Properties predicted by machine learning for possibly hypothetical materials (not simulated directly)

| compound | space group | system | method | remark | result |
|---|---|---|---|---|---|
| Cu3Au(111) on ZnWO4(010) (wolframite structure) | - | - | ML-r²SCAN+rVV10 with HSE06 band edges | - | electron barrier 0.77 eV |
| Sr7Cd2Si3As3P7 | Cc | - | ML-r2SCAN | - | mean lattice thermal conductivity with one isotope of each element at 300 K by the Boltzmann equation in r2SCAN 1.34 W/(m K) |
| barium manganese vanadium fluoride (BaMnVF6) | P-31c | absolute temperature 300 K | ML-r²SCAN+U | - | isotopically pure lattice thermal conductivity 1.87 W/(m K) |
| IrSn2/ZnO(000-1) | - | - | ML-r²SCAN with HSE06 band edges | this method failed a lab check | electron barrier 0.51 eV |